| crystal | symmetry | system | method | remark | result |
|---|---|---|---|---|---|
| orthorhombic FeO8Pt3 (001) surface | Immm | - | ML-RPBE | - | DFT (RPBE) adsorption energy for O* 2.52 eV |
| trigonal Ni2Pd7 (11-20) surface | P-3m1 | - | ML-RPBE | - | DFT (RPBE) adsorption energy for C* 2.04 eV |
| Tm2Sc6Ta4HgO23 | C2/c | - | ML-r²SCAN | without LO-TO splitting | ω_max(Γ) 819 cm-1 |
| film of iridium (111) on B-terminated CuAl2-structured dimolybdenum boride (001) | - | - | ML-r2SCAN+rVV10 | this method failed a lab check | interfacial work of separation 4.99 J/m2 |
| Y2CoS | Cmcm | (101) surface | ML-r²SCAN | - | work function φ 3.11 eV |
| orthorhombic S3SbSc | Pnna | - | ML-G0W0 with spin-orbit coupling | - | estimated energy band gap 2.21 eV |
| film of palladium (001) on titanium disilicide (001) (C49 type) | - | - | ML-r2SCAN+rVV10 | this method failed a lab check | interfacial work of separation 4.74 J/m2 |
| ZrTiRu | Cmcm | (010) surface | ML-r²SCAN | - | γ_surf 2.01 J/m2 |
| rhombohedral CaHf2O6Sr | R-3c | - | ML-r²SCAN | - | electron effective mass 0.80 m_e |
| triclinic Br4ClTa | P-1 | - | ML-r2SCAN+D4 | - | modulus of elasticity in shear 6.3 GPa |
| triclinic Nb17O36Ti6W | P1 | - | ML-r²SCAN | - | modulus of elasticity in shear 73 GPa |
| amorphous Al91Ta9 oxide | - | - | ML-r2SCAN+rVV10 | a learned potential made the glass | mass density 3.88 g/cm^3 |
| film of AgMg (110) on gallium oxide (01−12) (corundum type) | - | - | ML-r2SCAN+rVV10 | this method failed a lab check | interfacial work of separation 1.76 J/m2 |
| cubic PtSi64 | P-43m | - | ML-r²SCAN | - | hole effective mass 0.43 m_e |
| orthorhombic K3S4Ta | Pnma | - | ML-r2SCAN and r2SCAN+rVV10 | - | ε_∞ 3.59 |
| orthorhombic BLi2O3Rb (114) surface | Pnma | - | ML-r2SCAN+rVV10 | - | γ_surf 0.66 J/m2 |